Estimates, from a fitted model

# ML-estimated elastic constant C12 [GPa]; ML-estimated total thermal conductivity [W/mK]; ML-estimated atomic volume [Å³/atom]; ML-estimated characteristic Debye temperature [K]; ML-estimated bulk modulus B [GPa]
Ba$_2$TaCrO$_6$ = 95 3.5 13.33 460 155
SiAu = 88 34 17.62 233 113
NbPd = 146 46 15.95 338 198
PdCoNi = 136 100 12.38 372 183
HgS$_{0.76}$Se$_{0.24}$ (Fm-3m) = 51 0.55 24.5 147 58
ordered Cd$_{0.5}$Mg$_{0.5}$IrS$_3$ = 66 3.8 18.89 270 88
Zr$_2$Cr$_2$W$_4$Se$_3$S$_{16}$ = 26.0 2.1 22.0 237 32.8
Na5CeInO6 = 46.7 2.4 13.69 423 70
TeIr2S2 (I4/mmm) = 68 10 19.20 229 88
Cd$_5$P$_3$O$_{12}$F = 67 1.9 12.46 378 99
Cr0.7Mn0.3CoNi = 136 27 11.53 463 173
Hf0.59Y0.41O1.909 = 103 2.4 12.62 500 173
KCs2TmCl6 = 9.9 0.8 33.6 174 19.1
IrC (P-6m2) = 214 63 10.48 402 344
Ti(WO$_4$)$_2$ = 74 3.7 16.56 336 79
Co$_{0.7}$Sn$_{0.3}$O$_2$ = 133 8 10.24 541 176